| Compound | Functional | Remark | Young's modulus (Y) [GPa] |
|---|---|---|---|
| amorphous Mo68Ni9B23 | ML-DFT (r2SCAN) | a learned potential made the glass; the modulus is about 15% above a fully relaxed glass's | 217 |
| amorphous 77HfO2·23WO3 | ML-r2SCAN+rVV10 | a learned potential made the glass | 105 |
| amorphous Al0.62Ge0.38O0.81N0.587 | ML-r2SCAN+rVV10 | a learned potential made the glass | 159 |
| amorphous 38.2SiO2·17.2La2O3·34.4HfO2·10.2Al2O3 | ML-r2SCAN+rVV10 | a learned potential made the glass | 95 |